Machine-learning estimates, not calculations

ML-predicted DFT-HSE06 gives the niobium–chromium complex (Nb_{Hf}–Cr_{i}) in monoclinic HfO2 in #14 (remark: shallow levels aren't counted) a charge-state transition level (2-/-) referenced to the VBM of 5.21 eV.